# Machine-learning estimates (not simulated directly)

[ML-r2SCAN with HSE06 band edges] ZnV2O6 (space group Pbcn), F substitutional on O (F(O)), Δμ at the growth limit of lowest defect ΔH_f (remark: further charges may be stable): defect formation energy E^f for a mid-gap Fermi level = -0.5 eV
[ML-r2SCAN+rVV10 with HSE06 band edges] Cmcm NaAlF4(010) on Pm-3m SrTiO3(100), fit 2: valence band lineup (film measured from the substrate) = -3.5 eV
[ML-r²SCAN] CuScW2O8 (space group P2/c): hole mass = 4 m₀
[an ML model of a dielectric-dependent hybrid with spin–orbit coupling] K0.5Ag0.5TaO3/LaScO3 heterojunction, pseudomorphic on SrTiO3(001) (remark: this method failed a lab check): conduction band lineup (second layer measured from the first layer) = 2.5 eV
[ML-r2SCAN+rVV10 with HSE06 band edges] monolayer α-In2Se3 (octahedral In down) on In(001) (remark: this method failed a lab check): E_c − E_F at the interface = -0.5 eV
[an ML model of a dielectric-dependent hybrid with spin–orbit coupling] β-Al1.25Ga0.75O3/β-Al1.5In0.25Ga0.25O3 heterojunction, pseudomorphic on β-Al0.5Ga1.5O3(001) (remark: this method failed a lab check): conduction band lineup (second layer measured from the first layer) = -0.3 eV
[ML-r2SCAN+rVV10] Y3AgTe (space group P21/m): estimated band gap = 0.0 eV
[ML-RPBE] TaW2 (space group P-3m1), (11-20) surface: S adsorption energy (RPBE) = -2.9 eV
[ML-r2SCAN with hybrid band edges] amorphous Sc0.7Si0.3O1.65 on Ge7Sn (remark: a learned potential made the glass; this method failed a lab check): CBO (insulator relative to the semiconductor) = 3.5 eV
[ML-r²SCAN] Li4Ti3Ge2H5 (space group P-3m1): resistivity ρ at 300 K = 48 μΩ-cm
[ML-HSE06 with spin–orbit coupling] In0.6875Al0.3125As/In0.6875Al0.3125As0.5Sb0.5 heterojunction, pseudomorphic on AlAs0.3125Sb0.6875(001) (remark: this method failed a lab check): conduction band lineup (second layer measured from the first layer) = 0.3 eV
[ML-r²SCAN] Lu2MgPbO2F8 (space group Fmm2) (remark: without LO-TO splitting): ω_max(Γ) = 686 1/cm
[ML-r2SCAN+rVV10] Ag2CuGeTe3S (space group Amm2): G = 13 GPa
[ML-r²SCAN] Ca3Fe3N5 (space group P-1): high-frequency dielectric constant ε_∞ (r2SCAN) = 9
[ML-r²SCAN] HfGa2 (space group Cmmm): estimated band gap = 0.0 eV
[ML-r²SCAN] Ni2Ga3/AlGaAs2(110) metal-semiconductor junction: interfacial energy σ = 1.2 J m⁻²